| crystal | symmetry | method | remark | result |
|---|---|---|---|---|
| InGaAs (In fraction 0.5625)/Hg0.625Cd0.1875Mg0.1875S0.875Se0.125 heterostructure (substrate: In0.375Al0.625As(001)) | - | ML-HSE06 + spin-orbit coupling | this method failed a lab check | conduction band offset (Hg0.625Cd0.1875Mg0.1875S0.875Se0.125 relative to In0.5625Ga0.4375As) -0.39 eV |
| IGZO glass (Ga:In:Zn = 61:24:15) | - | ML-r²SCAN | a learned potential made the glass | DC dielectric constant 12.8 |
| InSb2Se2Y | C222, no. 21 | ML-r²SCAN | - | plasma frequency ωp 3.75 eV |
| FRhSe | P3m1, no. 156 | ML-r2SCAN+rVV10 | without LO-TO splitting | highest optical phonon frequency at Γ 357 cm-1 |
| Co2Fe9Ta | R-3m, no. 166 | ML-r²SCAN | - | estimated E_gap 0.00 eV |
| single-layer MoTe2 on an In(001) electrode | - | ML-r2SCAN+rVV10 with HSE06 band edges | this method failed a lab check | φBn 0.46 eV |
| Pt(111) on top of VC(001) | - | ML-r2SCAN+rVV10 | this method failed a lab check | work of interfacial separation per unit area 2.98 J m⁻² |
| Mg6Se8Ti | Fm-3m, no. 225 | ML-r²SCAN | without LO-TO splitting | highest optical phonon frequency at Γ 302 cm-1 |